# A fitted model's guesses for materials that may not exist (not first-principles results)

Crystal & Functional & Segregation free energy at grain boundaries (ΔF$_{seg}$) [eV] \\
\hline
Ta alloyed with Bi (T = 800 K) & ML-r²SCAN & -0.70 \\